Surrogate-model predictions

At the ML-r2SCAN+rVV10 level, the Y$_{3}$Ge$_{5}$(001)/tungsten mononitride (10$\bar{1}$0) interface shows a work of separation W$_{sep}$ of 1.16 J m-2.

According to ML-r2SCAN+rVV10, Pnma TiSi(001) on P42/nmc ZrO2(101) (remark: this method failed a lab check: work of separation) has a work of separation W$_{sep}$ of 1.88 J m-2.

At the ML-r2SCAN+rVV10 level, the tungsten diphosphide (111)/barium fluoride (111) interface (remark: this method failed a lab check: work of separation) shows a work of separation W$_{sep}$ of 0.76 J m-2.

According to ML-r2SCAN+rVV10, C2/m HgCdO2(11-1) on Pm-3m BaSnO3(100) has a work of separation W$_{sep}$ of 1.03 J m-2.

At the ML-r2SCAN+rVV10 level, the niobium tetratelluride (110)/BaAu$_{2}$O$_{4}$(112) interface (remark: this method failed a lab check: work of separation) shows a work of separation W$_{sep}$ of 1.54 J m-2.

At the ML-r2SCAN+rVV10 level, Pnma ZrGe(001) on P-6m2 WC(10-11) shows a work of separation W$_{sep}$ of 3.48 J m-2.

At the ML-r2SCAN+rVV10 level, the Te$_{2}$SO$_{7}$(010)/KGa$_{3}$(112) interface shows a work of separation W$_{sep}$ of 0.57 J m-2.

According to ML-r2SCAN+rVV10, the copper gallium diselenide (110)/beryllium telluride (110) interface has a work of separation W$_{sep}$ of 1.15 J m-2.

At the ML-r2SCAN+rVV10 level, Pm-3m BaMoO3(100) on P6/mmm VB2(10-11) shows a work of separation W$_{sep}$ of 2.1 J m-2.

At the ML-r2SCAN+rVV10 level, the tantalum(111)/RbLuS$_{2}$(0001) interface (remark: this method failed a lab check: work of separation) shows a work of separation W$_{sep}$ of 0.33 J m-2.

According to ML-r2SCAN+rVV10, the Hf$_{5}$Al$_{3}$N(10$\bar{1}$1)/BaCu$_{2}$S$_{2}$(001) interface (remark: this method failed a lab check: work of separation) has a work of separation W$_{sep}$ of 3.23 J m-2.

At the ML-r2SCAN+rVV10 level, the yttrium fluoride (101)/magnesium bromide (0001) interface shows a work of separation W$_{sep}$ of 0.18 J m-2.

According to ML-r2SCAN+rVV10, Pm-3m TbMg(100) on I-42d CuGaSe2(110) (remark: this method failed a lab check: work of separation) has a work of separation W$_{sep}$ of 2.48 J m-2.

At the ML-r2SCAN+rVV10 level, the FeNi(101)/Ag$_{3}$Sn(001) interface shows a work of separation W$_{sep}$ of 2.55 J m-2.

At the ML-r2SCAN+rVV10 level, the Cu$_{3}$Au(111)/dimolybdenum nitride (101) interface (remark: this method has passed no lab check, and failed one on pairs that react) shows a work of separation W$_{sep}$ of 2.75 J m-2.

According to ML-r2SCAN+rVV10, the SrHg(110)/SrAgP(10$\bar{1}$0) interface (remark: this method failed a lab check: work of separation) has a work of separation W$_{sep}$ of 1.06 J m-2.

At the ML-r2SCAN+rVV10 level, the hafnium ditelluride (0001)/zirconium dihydride (101) interface shows a work of separation W$_{sep}$ of 0.7 J m-2.

According to ML-r2SCAN+rVV10, the copper(100)/thallium(10$\bar{1}$0) interface has a work of separation W$_{sep}$ of 1.75 J m-2.

According to ML-r2SCAN+rVV10, the iridium(001)/V-terminated trivanadium silicide (111) interface (remark: this method has passed no lab check, and failed one on pairs that react) has a work of separation W$_{sep}$ of 6.09 J m-2.

At the ML-r2SCAN+rVV10 level, Pm-3n Nb3Sn(110) on Cmcm ScGe(010) shows a work of separation W$_{sep}$ of 3.07 J m-2.

According to ML-r2SCAN+rVV10, the Hf$_{2}$N$_{2}$S(01$\bar{1}$1)/magnesium iodide (0001) interface has a work of separation W$_{sep}$ of 0.23 J m-2.

At the ML-r2SCAN+rVV10 level, the Ta$_{2}$Te$_{3}$(20$\bar{1}$)/BaAu$_{2}$O$_{4}$(110) interface (remark: this method failed a lab check: work of separation) shows a work of separation W$_{sep}$ of 0.64 J m-2.

According to ML-r2SCAN+rVV10, I4/mmm La2BiO2(103) on Immm V3B4(001) has a work of separation W$_{sep}$ of 2.14 J m-2.

According to ML-r2SCAN+rVV10, the SmRh(110)/BaAgP(0001) interface (remark: this method failed a lab check: work of separation) has a work of separation W$_{sep}$ of 1.04 J m-2.

At the ML-r2SCAN+rVV10 level, the LuMg(100)/dysprosium(10$\bar{1}$1) interface shows a work of separation W$_{sep}$ of 2.1 J m-2.

At the ML-r2SCAN+rVV10 level, the tantalum monoboride (001)/CuAu(110) interface shows a work of separation W$_{sep}$ of 3.48 J m-2.

At the ML-r2SCAN+rVV10 level, the NbIr$_{3}$(100)/sodium magnesium fluoride (010) interface (remark: this method failed a lab check: work of separation) shows a work of separation W$_{sep}$ of 1.37 J m-2.

According to ML-r2SCAN+rVV10, the AlB2-type yttrium disilicide (11$\bar{2}$0)/trimolybdenum silicide (111) interface has a work of separation W$_{sep}$ of 3.73 J m-2.

At the ML-r2SCAN+rVV10 level, the ScRh$_{3}$(111)/lanthanum monotelluride (100) interface shows a work of separation W$_{sep}$ of 2.39 J m-2.

At the ML-r2SCAN+rVV10 level, the sodium(110)/Ta$_{5}$Ge$_{3}$(110) interface shows a work of separation W$_{sep}$ of 1.45 J m-2.

According to ML-r2SCAN+rVV10, the dimolybdenum nitride (001)/platinum diarsenide (100) interface (remark: this method failed a lab check: work of separation) has a work of separation W$_{sep}$ of 2.74 J m-2.

According to ML-r2SCAN+rVV10, the aluminum(100)/barium orthovanadate (0001) interface (remark: this method failed a lab check: work of separation) has a work of separation W$_{sep}$ of 0.31 J m-2.